Task: estimate the ML-HSE06 result for ordered Cs0.5Na0.5BBr4 (space group P-3).
Answer: estimated band-gap energy 6.0 eV

Task: estimate the ML-r2SCAN, with HSE06's ε∞ result for Al3Sc3GdBO12 (space group P-1).
Answer: static dielectric constant ε0 16

Task: estimate the ML model of a dielectric-dependent hybrid with spin–orbit coupling result for the junction between β-Al1.25In0.5Ga0.25O3 and β-(Al0.25Ga0.75)2O3 grown on β-In0.25Ga1.75O3(010) (remark: this method failed a lab check).
Answer: VBM of the first layer relative to the second layer -0.2 eV

Task: estimate the ML-r2SCAN result for the crystalline W3TaC4–ZrO2 interface (remark: a learned potential made the glass).
Answer: W_sep (unrelaxed) 1.9 J/m^2